Estimated by a model fitted to DFT

When Fm-3m TaN(100) on Pm-3m Mg3NF3(100) is calculated with estimated r2SCAN+rVV10 (remark: this method failed a lab check: work of separation), the work of separation per unit area is 1.54 J/m2.
We ran estimated r2SCAN+rVV10 on tetragonal MoSi2(001) with a tetragonal Mn2Au(110) overlayer and found that its work of separation per unit area is 2.8 J/m2.
When P63/mmc V2GaC(0001) on Pnna GeAsSe(001) is calculated with estimated r2SCAN+rVV10 (remark: this method failed a lab check: work of separation), the work of separation per unit area is 2.49 J/m2.
When CsCl-type TbZn(100) with a fcc Pt(111) overlayer is calculated with estimated r2SCAN+rVV10, the work of separation per unit area is 5.07 J/m2.
We ran estimated r2SCAN+rVV10 on cubic ZrRh3(100) with a FeB-type ZrGe(110) overlayer and found that its work of separation per unit area is 4.3 J/m2.
We ran estimated r2SCAN+rVV10 on Cmcm Pd3Te2(010) on Pnma Sb2S3(101) (remark: this method failed a lab check: work of separation) and found that its work of separation per unit area is 0.81 J/m2.
When tetragonal InGaSb2(001) [zincblende (100)] with a bcc Ta(110) overlayer is calculated with estimated r2SCAN+rVV10 (remark: this method failed a lab check: work of separation), the work of separation per unit area is 2.57 J/m2.
We ran estimated r2SCAN+rVV10 on C15 HfMo2(100) with a CsCl-type TbZn(100) overlayer and found that its work of separation per unit area is 3.69 J/m2.
We ran estimated r2SCAN+rVV10 on rhombohedral GaF3(10-14) with a chalcopyrite AgAlTe2(110) overlayer and found that its work of separation per unit area is 0.87 J/m2.
When pyrochlore Ca2Ta2O7(100) with a tetragonal TiAlN2(001) [rock salt (100)] overlayer is calculated with estimated r2SCAN+rVV10 (remark: this method failed a lab check: work of separation), the work of separation per unit area is 1.09 J/m2.
When β-PbF2(111) with a pyrochlore Bi2Ir2O7(111) overlayer is calculated with estimated r2SCAN+rVV10 (remark: this method failed a lab check: work of separation), the work of separation per unit area is 1.04 J/m2.
We ran estimated r2SCAN+rVV10 on monoclinic Cu2GeSe3(010) with a cubic LaH2(111) overlayer (remark: this method failed a lab check: work of separation) and found that its work of separation per unit area is 1.85 J/m2.